These calculated values have been blurred a little, so none is exact

formula, symmetry, case, theory, remark, result
4H-SiC, "P6₃mc, hexagonal", complex of a substitutional vanadium impurity at the Si site and a substitutional Cl impurity at the C site, approximate HSE06, -, (+2/+1) CTL above the VBM 1.92 eV
zinc blende BN, -, vacancy–Si complex (VN–SiB), approximate HSE06, -, (+1/0) CTL above the VBM 2.92 eV
monoclinic ordered Hf₀.₅Zr₀.₅O₂, "Pc, monoclinic", "Y–Y complex (YHf–YHf), ordered alloy", approximate HSE06, the host may rearrange around Y_Hf–Y_Hf(+1), (+1/0) CTL above the VBM 1.24 eV
alpha-SnO, -, vacancy–K complex (VSn–KSn), approximate HSE06, the host may rearrange around K_Sn–v_Sn(-1); at or just beyond a band edge in HSE06, (-1/-3) CTL above the VBM -0.25 eV